A fitted model's guesses for materials that may not exist (not simulated directly).

formula; symmetry; functional; L*
Zr6P2NS3; C2/m, No. 12; ML-r²SCAN+rVV10; 80.2